Surrogate-model predictions

ML-estimated HSE predicts that a sodium-for-indium substitution neighboring a gallium monovacancy in CuAu-type In0.5Ga0.5As (ordered alloy phase) (remark: shallow levels aren't counted) has a transition level above valence band (-1/-2) of 0.51 eV.